* La2Ni4RhSb3 (space group P-4m2): ML-r2SCAN meta-GGA predicted band gap 0.00 eV
* (111)-oriented Hf$_{2}$TiGePb$_{2}$O$_{10}$ surface (space group Pm, No. 6): ML-r2SCAN+rVV10 ionization energy 6.29 eV
* Ge$_{10}$H$_{22}$O$_{2}$Pt (space group P$\bar{1}$, No. 2): ML-r2SCAN+rVV10 predicted band gap 2.26 eV
* melt-quenched amorphous Si-S-Te-Hf (31 at.% S, 16 at.% Te and 15 at.% Hf, balance Si): ML-r2SCAN+rVV10 (remark: a learned potential made the glass) Young's modulus 39.8 GPa
* AgGaSe$_{2}$ (space group I$\bar{4}$2d, No. 122), Ga interstitial (Ga$_\text{i}$), under the most favorable growth conditions for the defect: ML-r2SCAN with HSE06 band edges (remark: further charges may be stable) formation energy with Fermi level in mid gap 2.21 eV
* Li2Zn3Ga (space group R-3m), (0001) surface: ML-r2SCAN meta-GGA work function 3.57 eV
* MgBeSe2 (space group P3m1): ML-r2SCAN+rVV10 shear modulus 26.1 GPa
* Al$_{0.0625}$Ga$_{0.9375}$N/In$_{0.125}$Al$_{0.5625}$Ga$_{0.3125}$N heterojunction grown on InN(0001): ML-HSE06 with spin–orbit coupling (remark: this method failed a lab check) hole barrier from the first layer into the second 0.20 eV
* Sc$_{4}$SiSb (space group P3m1, No. 156): ML-r2SCAN meta-GGA plasma frequency 1.82 eV
* Pd(111) on top of molybdite-structured MoO$_{3}$(100): ML-r2SCAN+rVV10 (remark: this method failed a lab check) work of separation 0.72 J/m²
* amorphous Nb86Ti14 oxide: ML-r2SCAN meta-GGA (remark: a learned potential made the glass) static dielectric constant 25.3
* HfZnAsN (space group P2$_{1}$, No. 4): ML-r2SCAN meta-GGA (remark: without LO-TO splitting) highest zone-center phonon frequency 673 cm-1
* NaSbTe2 (space group R-3m), Te on Sb's site: ML-r2SCAN+rVV10 with HSE06 band edges (remark: further charges may be stable) transition level above valence band (+1/0) 0.61 eV
* BiN$_{2}$F$_{4}$ (space group C2/m, No. 12): ML-HSE06 hybrid DFT electronic permittivity 2.26
* BaRa$_{7}$O$_{8}$ (space group P3m1, No. 156), for T = 300 K: ML-r2SCAN meta-GGA isotopically pure lattice thermal conductivity 1.55 W/(m K)
* TiNi on F-terminated diamond(110): ML-r2SCAN meta-GGA interface energy -3.76 J/m²